Machine-learning estimates, not calculations

When P-6m2 ZrTe(10-11) on Cmcm Pd3Te2(021) is calculated with surrogate r²SCAN+rVV10, the work of interfacial separation is 2.38 J/m2.
We ran surrogate r²SCAN+rVV10 on NbIr3(100) [Pm-3m]/LaRu2(100) [Fd-3m] and found that its work of interfacial separation is 4.65 J/m2.
When Hf5Ge3(0001) [P63/mcm]/RuAl2(001) [Fddd] is calculated with surrogate r²SCAN+rVV10 (remark: this method failed a lab check: work of separation), the work of interfacial separation is 2.85 J/m2.
When CuPd(110) on LiF(110) (rock salt structure) is calculated with surrogate r²SCAN+rVV10 (remark: this method failed a lab check: a work of adhesion's change between two substrates), the work of separation (WoS) is 0.67 J/m2.
We ran surrogate r²SCAN+rVV10 on Ti(0001) in contact with PbF2(111) (fluorite type) (remark: this method failed a lab check: a work of adhesion's change between two substrates) and found that its work of separation (WoS) is 2.21 J/m2.
When Pt(111) [Fm-3m]/ScB2(11-20) [P6/mmm] is calculated with surrogate r²SCAN+rVV10, the work of interfacial separation is 5.34 J/m2.
We ran surrogate r²SCAN+rVV10 on YbHg(110) [Pm-3m]/TaSe3(10-2) [P21/m] and found that its work of interfacial separation is 1.89 J/m2.
When VIr3(111) [Pm-3m]/Nb3B4(001) [Immm] is calculated with surrogate r²SCAN+rVV10, the work of interfacial separation is 5.03 J/m2.